Estimated by a model fitted to DFT

1. Sn(110) grown on SrZn2P2(0001): ML-estimated r2SCAN+rVV10 (remark: this method failed a lab check: work of separation) interface separation energy 0.7 J m-2
2. Pm-3n Nb3Sn(111) on C2/m NbTe2(20-1): ML-estimated r2SCAN+rVV10 interface separation energy 2.1 J m-2
3. Cu2SnTe3(121) grown on Te2SO7(010): ML-estimated r2SCAN+rVV10 (remark: this method failed a lab check: work of separation) interface separation energy 0.2 J m-2
4. Hf2Si(001) grown on PdS(100): ML-estimated r2SCAN+rVV10 (remark: this method failed a lab check: work of separation) interface separation energy 4.5 J m-2
5. HfSiS(001) grown on YPd3(111): ML-estimated r2SCAN+rVV10 interface separation energy 1.4 J m-2
6. CoGa3(001) grown on TiGe2(010): ML-estimated r2SCAN+rVV10 interface separation energy 2.7 J m-2
7. Ni2Ge(101) grown on TiGe2(010): ML-estimated r2SCAN+rVV10 interface separation energy 2.8 J m-2
8. Hf(0001) in contact with BeAl2O4(100): ML-estimated r2SCAN+rVV10 (remark: this method failed a lab check: a work of adhesion's change between two substrates) work of interfacial separation per unit area 2.2 J m-2